* junction between AgNbO₃ and YInO₃, strained to NaNbO₃ (001): an ML model of a dielectric-dependent hybrid+SOC (remark: this method failed a lab check) electron barrier from the first layer into the second 2.14 eV
* junction between β-Ga₂O₃ and β-Al₀.₂₅Ga₁.₇₅O₃, strained to β-Ga₂O₃ (010): an ML model of a dielectric-dependent hybrid+SOC (remark: this method failed a lab check) electron barrier from the first layer into the second 0.24 eV
* junction between β-Ga₂O₃ and β-Al₁.₂₅Ga₀.₇₅O₃, strained to β-Al₁.₅Ga₀.₅O₃ (2̄01): an ML model of a dielectric-dependent hybrid+SOC (remark: this method failed a lab check) electron barrier from the first layer into the second 1.15 eV
* Sr0.5Ca0.5SnO3/CaHf0.5Sn0.5O3 on Ba0.5Pb0.5TiO3(001): an ML model of a dielectric-dependent hybrid+SOC (remark: this method failed a lab check) electron barrier from the first layer into the second 2.17 eV
* junction between β-Al₁.₅Ga₀.₅O₃ and β-Al₁.₂₅Ga₀.₇₅O₃, strained to β-Ga₂O₃ (010): an ML model of a dielectric-dependent hybrid+SOC (remark: this method failed a lab check) electron barrier from the first layer into the second -0.17 eV
* junction between β-Al₀.₇₅Ga₁.₂₅O₃ and β-Al₁.₂₅In₀.₂₅Ga₀.₅O₃, strained to β-AlIn₀.₂₅Ga₀.₇₅O₃ (2̄01): an ML model of a dielectric-dependent hybrid+SOC (remark: this method failed a lab check) electron barrier from the first layer into the second 0.20 eV
* KTa0.5Nb0.5O3/LaGa0.5In0.5O3 on KTaO3(001): an ML model of a dielectric-dependent hybrid+SOC (remark: this method failed a lab check) electron barrier from the first layer into the second 2.08 eV
* junction between Ba₀.₅Pb₀.₅SnO₃ and LaAl₀.₂₅Sc₀.₇₅O₃, strained to CaTiO₃ (001): an ML model of a dielectric-dependent hybrid+SOC (remark: this method failed a lab check) electron barrier from the first layer into the second 2.89 eV
* junction between β-Al₁.₂₅In₀.₅Ga₀.₂₅O₃ and β-Al₀.₅In₀.₂₅Ga₁.₂₅O₃, strained to β-Al₀.₇₅Ga₁.₂₅O₃ (2̄01): an ML model of a dielectric-dependent hybrid+SOC (remark: this method failed a lab check) electron barrier from the first layer into the second -0.31 eV
* junction between La₀.₅Bi₀.₅Al₀.₇₅Sc₀.₂₅O₃ and KNbO₃, strained to KTaO₃ (001): an ML model of a dielectric-dependent hybrid+SOC (remark: this method failed a lab check) electron barrier from the first layer into the second -1.56 eV
* β-In0.25Ga1.75O3/β-Al0.25In0.25Ga1.5O3 on β-Al0.75Ga1.25O3(010): an ML model of a dielectric-dependent hybrid+SOC (remark: this method failed a lab check) electron barrier from the first layer into the second 0.24 eV
* PbHfO3/BaSnO3 on Ba0.5Ca0.5Zr0.5Hf0.5O3(001): an ML model of a dielectric-dependent hybrid+SOC (remark: this method failed a lab check) electron barrier from the first layer into the second -1.53 eV